Surrogate-model predictions

gallium(III) nitride, Ga–Fe defect pair (Ga_i–Fe_Ga) by estimated HSE06 hybrid DFT -> association energy (Fe_Ga (q = 0) + Ga_i (q = +2) ⇌ (Fe_Ga-Ga_i) (q = +2), isolated defects minus complex) 2.41 eV
zinc telluride, migration of the Al interstitial, q=+3 by ML-predicted r2SCAN meta-GGA -> migration barrier 1.04 eV
monoclinic hafnia, C–W defect pair (C_i–W_Hf) by surrogate HSE06 hybrid DFT -> association energy (W_Hf (q = +1) + C_i (q = +4) ⇌ (W_Hf-C_i) (q = +5), isolated defects minus complex) -0.69 eV
h-boron nitride (P6_3/mmc), Zn-on-B substitution adjacent to a P-on-N substitution by ML-estimated HSE06 hybrid DFT -> association energy (neutral defects, isolated defects minus complex) 1.59 eV
germanium, Te–In defect pair (Te_Ge–In_Ge) by ML-HSE06 hybrid DFT -> association energy (In_Ge (q = -1) + Te_Ge (q = +2) ⇌ (In_Ge-Te_Ge) (q = +1), isolated defects minus complex) 0.89 eV
magnesia, migration of the Lu interstitial, q=+1 by ML-predicted HSE06 hybrid DFT -> migration barrier 1.79 eV
cubic indium(III) oxide, I–Al defect pair (I_O–Al_In) by ML-estimated HSE06 hybrid DFT (remark: shallow levels aren't counted) -> (+3/+1) CTL above the VBM 0.7 eV
silicon, Si–P defect pair (Si_i–P_Si) by ML-predicted HSE06 hybrid DFT (remark: shallow levels aren't counted) -> (+1/0) CTL above the VBM 0.44 eV
corundum aluminum oxide, migration of the Pt interstitial, q=+4 by estimated r2SCAN meta-GGA -> migration barrier 4.39 eV
monoclinic ZrO2 (P21/c), interstitial F next to interstitial Na by estimated HSE06 hybrid DFT -> association energy (F_i (q = 0) + Na_i (q = +1) ⇌ (F_i-Na_i) (q = +1), isolated defects minus complex) 0.45 eV
cadmium telluride, C–Na defect pair (C_i–Na_Cd) by ML-predicted HSE06 hybrid DFT -> association energy (neutral defects, isolated defects minus complex) 1.11 eV
3C-SiC (F-43m), C on Si's site next to Cl on C's site by surrogate HSE06 hybrid DFT -> association energy (C_Si (q = 0) + Cl_C (q = +1) ⇌ (C_Si-Cl_C) (q = +1), isolated defects minus complex) 2.39 eV
cubic BAs (F-43m), Si on As's site next to Te on As's site by ML-HSE06 hybrid DFT -> association energy (neutral defects, isolated defects minus complex) 2.19 eV
diamond (carbon), K–S defect pair (K_i–S_C) by surrogate HSE06 hybrid DFT -> association energy (S_C (q = -1) + K_i (q = +1) + e⁻ ⇌ (S_C-K_i) (q = -1), isolated defects minus complex) 2.9 eV
cubic cerium dioxide, N–Ca defect pair (N_i–Ca_Ce) by ML-predicted HSE06 hybrid DFT -> association energy (Ca_Ce (q = 0) + N_i (q = +3) ⇌ (Ca_Ce-N_i) (q = +3), isolated defects minus complex) 2.17 eV
wurtzite ZnO (P63mc), I on O's site next to Ta on Zn's site by ML-predicted HSE06 hybrid DFT -> association energy (I_O (q = +1) + Ta_Zn (q = +1) + e⁻ ⇌ (I_O-Ta_Zn) (q = +1), isolated defects minus complex) -0.4 eV
molybdenite (molybdenum disulphide) (No. 194), Be–Nb defect pair (Be_i–Nb_Mo) by surrogate HSE06 hybrid DFT -> association energy (neutral defects, isolated defects minus complex) 1.66 eV
gallium(III) arsenide, Ta–Si defect pair (Ta_Ga–Si_Ga) by ML-HSE06 hybrid DFT -> association energy (Si_Ga (q = +1) + Ta_Ga (q = 0) ⇌ (Si_Ga-Ta_Ga) (q = +1), isolated defects minus complex) 0.09 eV
IGZO (No. 10), Mn–S defect pair (Mn_i–S_O), ordered alloy by ML-predicted HSE06 hybrid DFT -> association energy (S_O (q = 0) + Mn_i (q = 0) ⇌ (S_O-Mn_i) (q = 0), isolated defects minus complex) 0.12 eV
Cu2O (Pn-3m), Ru migration by the interstitial mechanism, cuprite, charge +3 by ML-estimated r2SCAN meta-GGA -> migration barrier 1.07 eV
aluminum nitride, Zn–Y defect pair (Zn_Al–Y_Al) by surrogate HSE06 hybrid DFT -> association energy (neutral defects, isolated defects minus complex) 0.16 eV
rutile stannic oxide, Li–Zn defect pair (Li_i–Zn_Sn) by ML-predicted HSE06 hybrid DFT (remark: shallow levels aren't counted) -> (+1/0) CTL below the CBM 2.32 eV
hafnon (hafnium orthosilicate), H–Fe defect pair (H_i–Fe_i) by ML-estimated HSE06 hybrid DFT -> association energy (Fe_i (q = -2) + H_i (q = -1) ⇌ (Fe_i-H_i) (q = -3), isolated defects minus complex) -0.27 eV
beta-silicon nitride (No. 176), Lu–C defect pair (Lu_Si–C_Si) by ML-predicted HSE06 hybrid DFT -> association energy (C_Si (q = 0) + Lu_Si (q = 0) ⇌ (C_Si-Lu_Si) (q = 0), isolated defects minus complex) 1.51 eV
rutile titania (No. 136), Mn–Cr defect pair (Mn_i–Cr_i) by estimated HSE06 hybrid DFT -> association energy (Fermi level at the host's own trapped hole's level, isolated defects minus complex) -0.51 eV
sinoite (disilicon dinitride oxide), P–B defect pair (P_N–B_Si) by surrogate HSE06 hybrid DFT -> association energy (B_Si (q = 0) + P_N (q = 0) ⇌ (B_Si-P_N) (q = 0), isolated defects minus complex) 2.04 eV
β-gallium(III) oxide, Co–vacancy defect pair (Co_i–V_Ga) by estimated HSE06 hybrid DFT (remark: shallow levels aren't counted) -> (+1/0) CTL above the VBM 1.02 eV
2H-WSe2 (P63/mmc), Ba on W's site next to C on Se's site by ML-HSE06 hybrid DFT (remark: shallow levels aren't counted) -> (+1/0) CTL above the VBM 0.2 eV
zinc blende SiGe (No. 216), C–Al defect pair (C_Si–Al_Si), ordered alloy by estimated HSE06 hybrid DFT -> association energy (neutral defects, isolated defects minus complex) 0.08 eV
hexagonal lanthana, Co–Re defect pair (Co_i–Re_La) by ML-HSE06 hybrid DFT -> association energy (Re_La (q = +2) + Co_i (q = +2) ⇌ (Re_La-Co_i) (q = +4), isolated defects minus complex) 0.02 eV
antiferrodistortive STO, Li–Sc defect pair (Li_i–Sc_Ti) by surrogate HSE06 hybrid DFT -> association energy (Sc_Ti (q = -1) + Li_i (q = +1) ⇌ (Sc_Ti-Li_i) (q = 0), isolated defects minus complex) -0.1 eV
gallium antimonide, migration of the Pt interstitial, q=0 by surrogate HSE06 hybrid DFT -> migration barrier 0.48 eV